# Predictions of a model fitted to DFT for possibly hypothetical materials

cubic IrGe (F-43m) | ML-HSEsol (remark: without LO-TO splitting) | maximum zone-center phonon frequency (no LO-TO splitting): 235 cm⁻¹
LiGeGaO4 (I-4) | ML-r2SCAN meta-GGA (remark: without LO-TO splitting) | maximum zone-center phonon frequency (no LO-TO splitting): 805 cm⁻¹
orthorhombic Tl4CdSe7 (Pmn21) | ML-r²SCAN+rVV10 (remark: without LO-TO splitting) | maximum zone-center phonon frequency (no LO-TO splitting): 217 cm⁻¹
orthorhombic BaCu3GaS4 (Ama2) | ML-r2SCAN meta-GGA (remark: without LO-TO splitting) | maximum zone-center phonon frequency (no LO-TO splitting): 369 cm⁻¹
orthorhombic Ba2AgC (Pbam) | ML-r2SCAN meta-GGA (remark: without LO-TO splitting) | maximum zone-center phonon frequency (no LO-TO splitting): 901 cm⁻¹
monoclinic C10H10Br2O6 (Cc) | ML-r2SCAN meta-GGA (remark: without LO-TO splitting) | maximum zone-center phonon frequency (no LO-TO splitting): 3215 cm⁻¹
monoclinic Ba7BeSn12O32 (Cm) | ML-r2SCAN meta-GGA (remark: without LO-TO splitting) | maximum zone-center phonon frequency (no LO-TO splitting): 729 cm⁻¹
orthorhombic InYP2S8 (P222) | ML-r²SCAN+rVV10 (remark: without LO-TO splitting) | maximum zone-center phonon frequency (no LO-TO splitting): 598 cm⁻¹